Estimated by a model fitted to DFT

| Crystal | Method | Remark | Work of separation W_sep [J m⁻²] |
|---|---|---|---|
| tetragonal MoO2(101)/V6Si5(010) interface | ML-r2SCAN+rVV10 | - | 2.71 |
| Pm-3m LaZn(110) on P-1 Mg2V2O7(001) | ML-r2SCAN+rVV10 | this method failed a lab check: work of separation | 1.66 |
| Fm-3m LaTe(100) on Pm-3m ScPt3(100) | ML-r2SCAN+rVV10 | - | 2.7 |
| TmTl(111)/ScRh3(111) interface | ML-r2SCAN+rVV10 | - | 3.29 |
| InGaSb2(001) [zincblende (100)]/BeO(11-20) interface | ML-r2SCAN+rVV10 | - | 0.49 |
| KLaO2(0001)/Th3N4(0001) interface | ML-r2SCAN+rVV10 | - | 0.27 |
| CdBr2(0001) [4H polytype]/TeO2(110) interface | ML-r2SCAN+rVV10 | - | 0.18 |
| Rh(111)/Nb5Te4(110) interface | ML-r2SCAN+rVV10 | - | 2.48 |
| LaScO3(001) covered by Ce(001) | ML-r2SCAN+rVV10 | this method failed a lab check: a work of adhesion's change between two substrates | 1.71 |
| Hf5Ge3(0001)/AgScSe2(0001) interface | ML-r2SCAN+rVV10 | this method failed a lab check: work of separation | 2.46 |
| I4/mcm Zr2Si(101) on P-3m1 BaMg2P2(10-11) | ML-r2SCAN+rVV10 | this method failed a lab check: work of separation | 1.46 |
| V5Si3(101)/CrB4(001) interface | ML-r2SCAN+rVV10 | - | 4.91 |
| TaN(10-11) [P-62m]/ZnCl2(100) interface | ML-r2SCAN+rVV10 | this method failed a lab check: work of separation | 1.24 |
| RuO2(110)/YNiSb(110) interface | ML-r2SCAN+rVV10 | this method failed a lab check: work of separation | 2.83 |
| P4/mmm FePt(100) on Fm-3m LiH(100) | ML-r2SCAN+rVV10 | this method failed a lab check: work of separation | 2.3 |
| HfSiO4(100) covered by Sn(100) | ML-r2SCAN+rVV10 | this method failed a lab check: a work of adhesion's change between two substrates | 0.53 |